Surrogate-model predictions

Compound & Symmetry & System & Theory & Remark & Result \\
\hline
o-hafnium oxide & Pca21 & La incorporated on the Hf sublattice neighboring interstitial vanadium & surrogate DFT-HSE06 & shallow levels aren't counted & transition level (3-/4-) above Ev 5.89 eV \\
monoclinic ZrO2 & - & Mg in place of one Zr atom beside I on the O site & surrogate HSE06 & shallow levels aren't counted & +1/-1 level relative to the VBM 1.56 eV \\
bixbyite Y2O3 & - & Si_Y substitution paired with a Be interstitial & ML-estimated HSE06 & shallow levels aren't counted & +3/+1 level relative to the VBM 3.78 eV \\
wurtzite AlN & - & single S atom replacing N adjacent to the Sn_Al substitutional defect & estimated HSE06 & shallow levels aren't counted & +2/0 thermodynamic level (from VBM) 3.56 eV \\
CuAu-I ordered InGaAs2 & P-4m2 & complex of Mg on the Ga site and a Nb atom occupying an In site, an ordered alloy & estimated HSE06 & shallow levels aren't counted & E(+1/-1) − E_VBM 0.55 eV \\
α-Al2O3 & R-3c & Al on O's site next to Sr on Al's site & ML-predicted HSE06 & shallow levels aren't counted & ε(+5/+4) above the valence band maximum 0.29 eV \\
zinc-blende GaP & - & Se on P's site next to interstitial H & surrogate HSE06 & shallow levels aren't counted & ε(+2/0) − E_V 0.66 eV \\
diamond cubic Si & - & 1NN complex of interstitial Cu with Te on the Si sublattice & surrogate HSE06 & shallow levels aren't counted & position of the +3/+2 level above the VBM 0.15 eV \\
ZB InP & - & C replacing an In atom paired with Re substituting for In & ML-estimated HSE06 & shallow levels aren't counted & thermodynamic charge transition level (+3/+2) from the valence band 0.44 eV \\
α-quartz SiO2 & - & As on Si's site next to Na on Si's site & ML-predicted HSE06 & shallow levels aren't counted & ε(-1/-2) − E_V 3.15 eV \\
beta-Si3N4 & - & vacancy left by a missing N atom and one Hf atom in place of a host Si atom on neighbouring sites & estimated HSE06 & shallow levels aren't counted & thermodynamic +1/0 level above the valence band 2.33 eV \\
2H-molybdenum disulfide & P63/mmc, #194 & interstitial vanadium complexed with a substitutional Re impurity at the Mo site & ML-hybrid DFT (HSE06) & shallow levels aren't counted & (+3/+2) CTL above the VBM 0.05 eV \\
cuprite Cu2O & - & Sn_Cu-Na_i complex & ML-predicted HSE06 & shallow levels aren't counted & transition level for +2/+1 relative to the VBM 0.97 eV \\
C & Fd-3m, No. 227 & complex of a vanadium interstitial and substitutional germanium & estimated hybrid DFT (HSE06) & shallow levels aren't counted & charge-state transition level (0/1-) referenced to the VBM 4.43 eV \\
2H-WSe2 & P63/mmc & complex of C in place of one Se atom and F at a Se site & ML-estimated HSE06 & shallow levels aren't counted & ε(0/-1) referenced to the valence band edge 0.57 eV \\
periclase (MgO) & - & Nb substituting for Mg and one Mn atom in an interstitial position on neighbouring sites & ML-predicted HSE06 & shallow levels aren't counted & thermodynamic +5/+4 level above the valence band 1.72 eV \\